FeScF6 (iron scandium fluoride) (P6_3/mcm) | ML-hybrid DFT (HSE06) | high-frequency dielectric constant: 2.27
ordered KSn0.5Ge0.5S2 (I-42m) | ML-DFT (r2SCAN) | electronic part of the relative permittivity at the r²SCAN level: 5.08
SrAgBiF6 (strontium silver bismuth fluoride) (P4_2nm) | ML-hybrid DFT (HSE06) | high-frequency dielectric constant: 2.38
La3Mg3CdAg3Te10 (P-43m) | ML-r2SCAN and PBEsol | high-frequency dielectric constant: 8.4
LuZr3F15 (lutetium zirconium fluoride) (R-3c) | ML-hybrid DFT (HSE06) | high-frequency dielectric constant: 2.46
Ca2MnTaO6 (P21/m) | ML-r2SCAN+U and HSE06 | high-frequency dielectric constant: 4.52
Ho2Se3 (holmium selenide) (Fddd) | ML-DFT (r2SCAN) | high-frequency dielectric constant: 6.45
Rb6CdAs4Se7 (P2/m) | ML-r2SCAN and r2SCAN+rVV10 | high-frequency dielectric constant: 4.51
RaFeF5 (radium iron fluoride) (P2_1/c) | ML-hybrid DFT (HSE06) | high-frequency dielectric constant: 2.46
Ti2Zn6SiWN10 (P2_1) | ML-r2SCANh | high-frequency dielectric constant: 6.03
ordered CsNa0.25Li0.75O (Cm) | ML-DFT (r2SCAN) | electronic part of the relative permittivity at the r²SCAN level: 3.42
Rb3W2Cl9 (rubidium tungsten chloride) (P6_3/mmc) | ML-hybrid DFT (HSE06) | high-frequency dielectric constant: 3.06
Li5Tm4Zr4Ta3O24 (P-1) | ML-DFT (r2SCAN) | high-frequency dielectric constant: 4.20
ordered Ba0.5Ca1.5LaSbO6 (P-1) | ML-DFT (r2SCAN) | electronic part of the relative permittivity at the r²SCAN level: 3.87
MgSeO4 (Cmcm) | ML-DFT (r2SCAN) | high-frequency dielectric constant: 2.85
C17H11BrN2 (P-1) | ML-hybrid DFT (HSE06) | high-frequency dielectric constant: 3.23